YBiO3 [R-3] was studied in ML-DFT (r2SCAN), where its average electron effective mass equals 0.85 m0.

Hg(HF)2(NbF6)2 [P-1] was studied in ML-r2SCAN+rVV10, where its average electron effective mass equals 7.2 m0.

Within ML-r2SCAN+rVV10, Cs2LiCl5 [I4mm] is found to have an average electron effective mass of 2.9 m0.

Within ML-r2SCAN+rVV10, Cs2Cd3O4 [Ibam] is found to have an average electron effective mass of 0.31 m0.